Machine-learning estimates for real and hypothetical materials

With ML-r²SCAN, we obtain for Rb3NaW2O8 (space group P-3m1) an atomization energy per atom with SOC of 5.32 eV per atom.
Calculations on La2Cu3TiSb4 (space group P-4m2) with ML-r²SCAN yield an atomization energy per atom with SOC of 4.06 eV per atom.
With ML-r²SCAN, we obtain for Ga3NbPt12 (space group P4/mmm) an atomization energy per atom with SOC of 5.33 eV per atom.
With ML-r²SCAN, we obtain for IrPd2Ba3 (space group Cmmm) an atomization energy per atom with SOC of 3.81 eV per atom.
With ML-r²SCAN, we obtain for MnPuTeO6 (space group P2) an atomization energy per atom with SOC of 4.89 eV per atom.
With ML-r²SCAN, we obtain for MoW19Si4 (space group P4mm) an atomization energy per atom with SOC of 7.12 eV per atom.
Calculations on Ac2BaRb3O6 (space group C2/m) with ML-r²SCAN yield an atomization energy per atom with SOC of 4.75 eV per atom.
With ML-r²SCAN, we obtain for PtCo2 (space group Cmcm) an atomization energy per atom with SOC of 4.90 eV per atom.
Calculations on Pd5Nb6Si (space group Immm) with ML-r²SCAN yield an atomization energy per atom with SOC of 5.63 eV per atom.
Calculations on Zn6SiSb9Te2 (space group P-3m1) with ML-r2SCAN+rVV10 yield an atomization energy per atom with SOC of 2.51 eV per atom.
With ML-r2SCAN+rVV10, we obtain for K2Ga7Sn (space group P-4m2) an atomization energy per atom with SOC of 2.83 eV per atom.
Calculations on Ni21Ta2P6 (space group Fm-3m) with ML-r²SCAN yield an atomization energy per atom with SOC of 5.01 eV per atom.
Calculations on Pb2FeS4H4Cl2 (space group P4mm) with ML-r2SCAN+rVV10 yield an atomization energy per atom with SOC of 3.02 eV per atom.
Calculations on In2Sr3NO6F3 (space group P2_1) with ML-r2SCAN+rVV10 yield an atomization energy per atom with SOC of 4.85 eV per atom.
Calculations on BiIn2Ta3Se12 (space group C2/m) with ML-r2SCAN+rVV10 yield an atomization energy per atom with SOC of 4.14 eV per atom.
With ML-r²SCAN, we obtain for Al4AgBa2P3 (space group P-4m2) an atomization energy per atom with SOC of 3.86 eV per atom.
With ML-r2SCAN+rVV10, we obtain for SnCd2TlI8 (space group C2/m) an atomization energy per atom with SOC of 1.98 eV per atom.
Calculations on Ir2TiPd3 (space group P4mm) with ML-r²SCAN yield an atomization energy per atom with SOC of 5.37 eV per atom.
Calculations on Zn4Mg2Ra3As2P4 (space group P2/c) with ML-r²SCAN yield an atomization energy per atom with SOC of 3.10 eV per atom.
With ML-r²SCAN, we obtain for SbIr2 (space group Pmc21) an atomization energy per atom with SOC of 5.11 eV per atom.
Calculations on BiSn10Sc4Sb5Te4S2 (space group I4/mmm) with ML-r2SCAN+rVV10 yield an atomization energy per atom with SOC of 3.61 eV per atom.
With ML-r²SCAN, we obtain for PtScLa2 (space group P4/mmm) an atomization energy per atom with SOC of 4.80 eV per atom.
Calculations on Sm2RuOs3 (space group P63/mmc) with ML-r²SCAN yield an atomization energy per atom with SOC of 6.41 eV per atom.
Calculations on O5NiGa4 (space group P4/mmm) with ML-r²SCAN yield an atomization energy per atom with SOC of 4.58 eV per atom.